Estimated by a model fitted to DFT

surrogate r2SCAN+rVV10 predicts that F-43m ZnTe(110) on Pnma LaLuO3(001) has a work of separation per unit area of 1.18 J m⁻².
surrogate r2SCAN+rVV10 predicts that thortveitite-type In2Si2O7 (010) deposited on monoclinic MgWO4 (010) has a work of separation per unit area of 0.87 J m⁻².
surrogate r2SCAN+rVV10 predicts that Fd-3m PrPt2(100) on Fm-3m SnF3(100) (remark: this method failed a lab check: work of separation) has a work of separation per unit area of 2.69 J m⁻².
surrogate r2SCAN+rVV10 gives cubic CdS (110) deposited on spinel ZnAl2S4 (110) a work of separation per unit area of 0.54 J m⁻².
surrogate r2SCAN+rVV10 gives monoclinic MoO2 (10-1) deposited on spinel Mg2GeO4 (111) (remark: this method failed a lab check: work of separation) a work of separation per unit area of 3.39 J m⁻².
surrogate r2SCAN+rVV10 gives tetragonal MgAs4 (100) deposited on tetragonal Si3Ge (110) [diamond structure (100)] a work of separation per unit area of 1.33 J m⁻².
surrogate r2SCAN+rVV10 predicts that orthorhombic YGe3 (010) deposited on tetragonal Cr5B3 (001) has a work of separation per unit area of 5.28 J m⁻².
surrogate r2SCAN+rVV10 gives tetragonal WSi2 (110) deposited on hexagonal AuSn (0001) a work of separation per unit area of 2.77 J m⁻².
surrogate r2SCAN+rVV10 gives orthorhombic ScSi (111) deposited on β′-TaRu (101) a work of separation per unit area of 3.39 J m⁻².
surrogate r2SCAN+rVV10 predicts that tetragonal NbPd3 (112) deposited on palmierite-type Ba3P2O8 (0001) (remark: this method failed a lab check: work of separation) has a work of separation per unit area of 0.82 J m⁻².
surrogate r2SCAN+rVV10 predicts that WC-type MoP (10-10) deposited on cubic LaSe (100) has a work of separation per unit area of 2.28 J m⁻².
surrogate r2SCAN+rVV10 predicts that hexagonal YGa2 (10-11) deposited on orthorhombic ScSi (010) has a work of separation per unit area of 1.84 J m⁻².
surrogate r2SCAN+rVV10 gives R-3m Sr3V2O8(0001) on R-3 La4Ti3O12(0001) a work of separation per unit area of 1.63 J m⁻².
surrogate r2SCAN+rVV10 predicts that monoclinic Pb2O3 (100) deposited on orthorhombic AlGaN2 (100) [wurtzite (11-20)] has a work of separation per unit area of 1.3 J m⁻².
surrogate r2SCAN+rVV10 gives Pm-3n Mo3Ga(111) on Pmmm KAuO2(001) (remark: this method failed a lab check: work of separation) a work of separation per unit area of 0.48 J m⁻².
surrogate r2SCAN+rVV10 gives R-3m AgScO2(0001) on Fd-3m Si(100) a work of separation per unit area of 2.03 J m⁻².